Estimates for ideal, clean interfaces

At the ML-r2SCAN+rVV10 level, a film of tetragonal MoO<sub>2</sub>(100) on trigonal Sm<sub>2</sub>O<sub>2</sub>Se(01-11) (remark: this method failed a lab check: work of separation) shows a work of separation of 0.9 J/m^2.
According to ML-r2SCAN+rVV10, Im-3m Ta(110) on I4/mmm TiAl3(112) has a work of separation of 3.94 J/m^2.
At the ML-r2SCAN+rVV10 level, a film of tetragonal Sn(101) on trigonal Co<sub>2</sub>AlSi<sub>2</sub>(11-20) shows a work of separation of 1.88 J/m^2.
According to ML-r2SCAN+rVV10, a film of cubic InAs(110) on orthorhombic SnS(100) has a work of separation of 0.35 J/m^2.
According to ML-r2SCAN+rVV10, the cubic CaS(100)/rhombohedral LiCoO2(10-14) interface has a work of separation of 0.64 J/m^2.
According to ML-r2SCAN+rVV10, a film of hexagonal BeO(10-10) on cubic KCl(110) has a work of separation of 0.47 J/m^2.
At the ML-r2SCAN+rVV10 level, a film of orthorhombic Zr<sub>2</sub>Se(100) on rhombohedral RbHoS<sub>2</sub>(0001) (remark: this method failed a lab check: work of separation) shows a work of separation of 0.28 J/m^2.
According to ML-r2SCAN+rVV10, a film of tetragonal WO<sub>3</sub>(001) on hexagonal GaN(10-10) has a work of separation of 0.83 J/m^2.
At the ML-r2SCAN+rVV10 level, P63mc CdS(10-10) on R-3m AgScO2(01-12) shows a work of separation of 0.95 J/m^2.
At the ML-r2SCAN+rVV10 level, Ca(111) on Pd<sub>2</sub>Si(0001) (Fe2P structure) (remark: this method has passed no lab check, and failed one on pairs that react) shows a work of separation of 2.25 J/m^2.
At the ML-r2SCAN+rVV10 level, P63/mmc Cd(0001) on P6/mmm CoSn(0001) shows a work of separation of 2.08 J/m^2.
According to ML-r2SCAN+rVV10, a film of hexagonal La(0001) on bcc V(110) has a work of separation of 2.92 J/m^2.